Surrogate-model predictions

ordered Hf0.5Zr0.5O2 (Pc), La substitutional on Zr complexed with a Zr monovacancy, atomically ordered alloy; ML-DFT-HSE06; binding energy (positive if they attract) (Fermi level at the conduction band's bottom): -0.14 eV
4H-silicon carbide (P63mc), P substitutional on C complexed with a Se substitutional on Si; ML-estimated DFT-HSE06; binding energy (positive if they attract) (P_C(+1) + Se_Si(0) → P_C–Se_Si(+1)): 0.75 eV
diamond cubic Si (Fd-3m), interstitial Co next to interstitial Co; ML-DFT-HSE06 (remark: shallow levels aren't counted); transition level above valence band (+2/+1): 0.64 eV
2H-MoS2 (P63/mmc), Nb on Mo's site next to interstitial C; ML-DFT-HSE06; binding energy (positive if they attract) (Nb_Mo(-1) + C_i(+2) → Nb_Mo–C_i(+1)): 1.2 eV
TiO2 (I41/amd), Ag migration by the vacancy mechanism, anatase, on Ti's site, paired with a vacancy of Ti, charge -6; surrogate DFT-r2SCAN; migration barrier: 2.08 eV
lanthanum aluminate (LaAlO3) (R-3c), Zr hopping between interstitial positions, rhombohedral, 2+ charge state; surrogate DFT-r2SCAN; migration barrier: 1.85 eV
beta-gallium oxide, Br substitutional on O complexed with a F substitutional on O; ML-predicted DFT-HSE06; binding energy (positive if they attract) (Fermi level at the host's own trapped hole's level): -0.25 eV
diamond-cubic germanium (Fd-3m), substitutional Cl impurity complexed with H at an interstitial site; ML-DFT-HSE06 (remark: shallow levels aren't counted); transition level above valence band (+1/0): 0.45 eV
wurtzite gallium nitride, Mn substitutional on Ga complexed with an Y substitutional on Ga; ML-estimated DFT-HSE06; binding energy (positive if they attract) (between neutral defects): 0.24 eV
h-boron nitride, Mg substitutional on B complexed with Ni at an interstitial site; ML-predicted DFT-HSE06 (remark: shallow levels aren't counted); transition level above valence band (+1/0): 1.93 eV
cubic Y2O3 (Ia-3), Si on Y's site next to interstitial Cl; ML-estimated DFT-HSE06; binding energy (positive if they attract) (Si_Y(+1) + Cl_i(+1) → Si_Y–Cl_i(+2)): 0.72 eV
zinc-blende ZnSe (F-43m), I on Se's site next to In on Zn's site; ML-DFT-HSE06; binding energy (positive if they attract) (between neutral defects): -0.18 eV
aluminum arsenide (AlAs) (F-43m), O hopping between interstitial positions, zinc-blende, 2- charge state; ML-predicted DFT-r2SCAN; migration barrier: 2.04 eV
beta-silicon nitride, Lu substitutional on Si complexed with an Y substitutional on Si; ML-estimated DFT-HSE06 (remark: shallow levels aren't counted); transition level above valence band (-1/-2): 1.74 eV
wurtzite BeO (P63mc), Si on Be's site next to interstitial H; surrogate DFT-HSE06 (remark: shallow levels aren't counted); transition level above valence band (-1/-3): 8.83 eV
Al2O3 (C2/m), Ta migration by the interstitial mechanism, θ-phase, charge +5; ML-predicted DFT-r2SCAN; migration barrier: 2.33 eV